Learned estimates of DFT results (not calculations):

Ca2AgNpO6 (space group C2/m) by ML-r2SCAN shifted to the HSE06 gap -> refractive index at long wavelengths 2.27
molybdenum disilicide (001) (I4/mmm) contact to zinc telluride (110) (F-43m) by ML-r2SCAN+rVV10 with HSE06 band edges (remark: this method failed a lab check) -> hole barrier 0.90 eV